## Zr2Ga21B6 (Fm-3m)
ML-r²SCAN results
phonon cut-off frequency ν_max: 641 cm-1

## Ge2SbPO9 (C2/m)
ML-r²SCAN results
phonon cut-off frequency ν_max: 1130 cm-1

## Ba₂GdNbO₆ double perovskite (I4/m)
ML-r²SCAN results
phonon cut-off frequency ν_max: 781 cm-1

## ZnInGaTeS3 (P1)
ML-r²SCAN+rVV10 results
phonon cut-off frequency ν_max: 361 cm-1

## monoclinic SmTaSe₄ (P2/c)
ML-r²SCAN results
phonon cut-off frequency ν_max: 271 cm-1

## NiTi2O5 (Cmc21)
ML-r²SCAN results
phonon cut-off frequency ν_max: 859 cm-1

## orthorhombic V₄Cu₉Bi₃P₁₀I₃O₃₈ (Pmmn)
ML-r²SCAN+rVV10 results
phonon cut-off frequency ν_max: 1163 cm-1

## monoclinic BaGe₉P₁₆ (P2/m)
ML-r²SCAN+rVV10 results
phonon cut-off frequency ν_max: 451 cm-1

## K3Sc2Co2SnN6O18 (P1)
ML-r²SCAN+U results
phonon cut-off frequency ν_max: 1495 cm-1

## K3SbTeS3 (Aea2)
ML-r²SCAN+rVV10 results
phonon cut-off frequency ν_max: 366 cm-1

## orthorhombic SiOF₂ (C222₁)
ML-r²SCAN+rVV10 results
phonon cut-off frequency ν_max: 1224 cm-1

## trigonal RbAu₃Po₂ (P-3m1)
ML-r²SCAN+rVV10 results
phonon cut-off frequency ν_max: 171 cm-1

## cubic MgIr₂Se₄ (Fd-3m)
ML-r²SCAN results
phonon cut-off frequency ν_max: 294 cm-1

## monoclinic GeNP (Pm)
ML-r²SCAN+rVV10 results
phonon cut-off frequency ν_max: 1025 cm-1

## Ba3Ga2S4O14 (P321)
ML-r²SCAN results
phonon cut-off frequency ν_max: 1081 cm-1

## rhombohedral Sc₃RhS₆ (R-3)
ML-r²SCAN+rVV10 results
phonon cut-off frequency ν_max: 400 cm-1